Surrogate-model predictions for materials that may not exist (not first-principles results).

Calculations on a film of tetragonal Ag2BaGeS4(001) on cubic BAs(100) with ML-r2SCAN+rVV10 with HSE06 band edges yield a valence offset (film less substrate) of -0.7 eV. Calculations on a film of tetragonal Cs2HgO2(110) on tetragonal Cu2ZnGeS4(001) with ML-r2SCAN+rVV10 with HSE06 band edges yield a valence offset (film less substrate) of -1.3 eV. Calculations on a film of trigonal HfS2(0001) on orthorhombic InS(100) with ML-r2SCAN+rVV10 with HSE06 band edges yield a valence offset (film less substrate) of 0.5 eV. With ML-r2SCAN+rVV10 with HSE06 band edges, we obtain for Fm-3m LiBr(110) on Fd-3m MgSc2S4(110) a valence offset (film less substrate) of -0.7 eV. Calculations on a film of tetragonal BaHfN2(001) on tetragonal ZrO2(100) with ML-r2SCAN+rVV10 with HSE06 band edges yield a valence offset (film less substrate) of 2.3 eV. Calculations on a film of rhombohedral KErTe2(0001) on Si2Se3(001) (Pnma) with ML-r2SCAN+rVV10 with HSE06 band edges (remark: 4f levels left out) yield a valence offset (film less substrate) of 1.1 eV. With ML-r2SCAN+rVV10 with HSE06 band edges, we obtain for Pa-3 MgSe2(110) on I4/mcm Ba3SiO5(112) a valence offset (film less substrate) of -0.2 eV. With ML-r2SCAN+rVV10 with HSE06 band edges, we obtain for a film of trigonal MgI2(0001) on tetragonal Cu2ZnGeSe4(001) a valence offset (film less substrate) of -2.2 eV. With ML-r2SCAN+rVV10 with HSE06 band edges, we obtain for a film of tetragonal Ba2CaWO6(001) on cubic LaAlO3(110) a valence offset (film less substrate) of 0.0 eV. With ML-r2SCAN+rVV10 with HSE06 band edges, we obtain for a film of tetragonal AlInP2(112) [zincblende (110)] on hexagonal GaN(11-20) a valence offset (film less substrate) of 1.1 eV. Calculations on a film of tetragonal CaO2(001) on rhombohedral NaTmS2(0001) with ML-r2SCAN+rVV10 with HSE06 band edges (remark: 4f levels left out) yield a valence offset (film less substrate) of -2.1 eV. With ML-r2SCAN+rVV10 with HSE06 band edges, we obtain for a film of trigonal BaMg2Sb2(0001) on tetragonal SmSF(001) (remark: 4f levels left out) a valence offset (film less substrate) of 2.3 eV. Calculations on a film of cubic RbF(100) on cubic B(111) with ML-r2SCAN+rVV10 with HSE06 band edges yield a valence offset (film less substrate) of -2.5 eV. Calculations on a film of rhombohedral MgAl2Se4(0001) on CdSb-type ZnAs(010) with ML-r2SCAN+rVV10 with HSE06 band edges yield a valence offset (film less substrate) of -0.6 eV. With ML-r2SCAN+rVV10 with HSE06 band edges, we obtain for a film of tetragonal MgF2(110) on tetragonal Pb2ZrTiO6(110) [perovskite (100)] a valence offset (film less substrate) of -3.9 eV. With ML-r2SCAN+rVV10 with HSE06 band edges, we obtain for a film of c-BN(100) on cubic CsCl(110) a valence offset (film less substrate) of 1.5 eV. With ML-r2SCAN+rVV10 with HSE06 band edges, we obtain for a film of trigonal MgAl2C2(0001) on orthorhombic BaSiO3(001) a valence offset (film less substrate) of 4.4 eV. Calculations on R-3m Bi2Te2Se(0001) on P63/m Si3N4(10-10) with ML-r2SCAN+rVV10 with HSE06 band edges yield a valence offset (film less substrate) of 1.0 eV. Calculations on I4/mcm Ba3SiO5(112) on I41/a SrWO4(112) with ML-r2SCAN+rVV10 with HSE06 band edges yield a valence offset (film less substrate) of 3.3 eV. With ML-r2SCAN+rVV10 with HSE06 band edges, we obtain for a film of rhombohedral Bi2Te3(0001) on hexagonal BaAgP(10-10) a valence offset (film less substrate) of -1.1 eV. With ML-r2SCAN+rVV10 with HSE06 band edges, we obtain for P-4m2 AlInAs2(001) [zincblende (100)] on Fd-3m Si(100), fit 2 a valence offset (film less substrate) of -0.2 eV. With ML-r2SCAN+rVV10 with HSE06 band edges, we obtain for P-3m1 CaMg2Bi2(0001) on Pna21 CdP2(110), fit 3 a valence offset (film less substrate) of 1.2 eV. Calculations on a film of rock-salt MgO(100) on trigonal BiPO4(10-10) with ML-r2SCAN+rVV10 with HSE06 band edges yield a valence offset (film less substrate) of 1.5 eV. Calculations on a film of orthorhombic YF3(010) on monoclinic HgCdO2(100) with ML-r2SCAN+rVV10 with HSE06 band edges yield a valence offset (film less substrate) of -3.8 eV.